crystal, symmetry, theory, estimated band gap [eV]
C14H18BrNPdS, P21, ML-r2SCAN+rVV10, 2.6